Estimates for ideal, clean interfaces

zabuyelite-structured Li2CO3 (001) with a Pt3Sn (111) overlayer | ML-predicted r2SCAN+rVV10 (remark: this method failed a lab check: a work of adhesion's change between two substrates) | work of separation W_sep 0.45 J/m²
Fd-3m Fe3O4 (111)/P-3m1 Cs2PtC2 (10-10) interface | ML-predicted r2SCAN+rVV10 (remark: this method failed a lab check: work of separation) | work of separation W_sep 0.93 J/m²